# ML estimates for known or invented materials (not calculations)

ML-DFT-r2SCAN gives SrAu6Sc4 in P-6m2 a sunlight absorbed by an opaque piece of 40 %.

ML-DFT-r2SCAN gives Zr3Rh4Ge2Si2 in Immm a sunlight absorbed by an opaque piece of 47 %.